Estimates, from a fitted model

Columns: ML-estimated volume per atom [Å³/atom]; ML-estimated bulk modulus B [GPa]; ML-estimated Debye temperature [K]
Cu1.536Ni0.384O0.96N0.12 12.13 110 280
AgH3AuC2NF4 12.65 16 170
AlH9C3 (No. 86) 9.97 9 330
H2INO6F2 12.26 16 220
Be2FeH6 (No. 225) 5.89 90 770
InC4AsO9 15.60 20 250
KGeAuSe3 27.7 18 150
O14H5F4Se2 12.49 11 220